## Nb<sub>0.9</sub>Zn<sub>0.1</sub>O<sub>1.43</sub>N<sub>0.61</sub> on top of 4H-SiC
ML-r2SCAN with hybrid band edges results
remark: a learned potential made the glass; this method failed a lab check
conduction band offset of Nb<sub>0.9</sub>Zn<sub>0.1</sub>O<sub>1.43</sub>N<sub>0.61</sub> with respect to 4H-SiC: -0.71 eV

## Ti<sub>2</sub>Tm<sub>2</sub>O<sub>7</sub> on top of GaN
ML-r2SCAN with hybrid band edges results
remark: a learned potential made the glass; this method failed a lab check; 4f levels left out
conduction band offset of Ti<sub>2</sub>Tm<sub>2</sub>O<sub>7</sub> with respect to GaN: 1.03 eV

## amorphous Al0.6B0.4O1.5 on 4H-SiC
ML-r2SCAN with hybrid band edges results
remark: a learned potential made the glass; this method failed a lab check
conduction band offset of Al<sub>0.6</sub>B<sub>0.4</sub>O<sub>1.5</sub> with respect to 4H-SiC: 1.74 eV

## Ba<sub>0.7</sub>La<sub>0.3</sub>O<sub>1.15</sub> on top of GaN
ML-r2SCAN with hybrid band edges results
remark: a learned potential made the glass; this method failed a lab check
conduction band offset of Ba<sub>0.7</sub>La<sub>0.3</sub>O<sub>1.15</sub> with respect to GaN: 0.98 eV

## Ca<sub>0.8</sub>Nb<sub>0.2</sub>O<sub>1.11</sub>N<sub>0.12</sub> on top of SiGe
ML-r2SCAN with hybrid band edges results
remark: a learned potential made the glass; this method failed a lab check
conduction band offset of Ca<sub>0.8</sub>Nb<sub>0.2</sub>O<sub>1.11</sub>N<sub>0.12</sub> with respect to SiGe: 1.46 eV

## amorphous Si0.6Hf0.4O2 on monolayer MoS2
ML-r2SCAN with hybrid band edges results
remark: a learned potential made the glass; this method failed a lab check
conduction band offset of Si<sub>0.6</sub>Hf<sub>0.4</sub>O<sub>2</sub> with respect to MoS<sub>2</sub>: 2.66 eV

## Si<sub>0.5</sub>Sn<sub>0.5</sub>O<sub>1.71</sub>N<sub>0.19</sub> on top of Si
ML-r2SCAN with hybrid band edges results
remark: a learned potential made the glass; this method failed a lab check
conduction band offset of Si<sub>0.5</sub>Sn<sub>0.5</sub>O<sub>1.71</sub>N<sub>0.19</sub> with respect to Si: 0.22 eV

## Al<sub>0.5</sub>Ca<sub>0.5</sub>O<sub>0.76</sub>N<sub>0.33</sub> on top of 4H-SiC
ML-r2SCAN with hybrid band edges results
remark: a learned potential made the glass; this method failed a lab check
conduction band offset of Al<sub>0.5</sub>Ca<sub>0.5</sub>O<sub>0.76</sub>N<sub>0.33</sub> with respect to 4H-SiC: 0.00 eV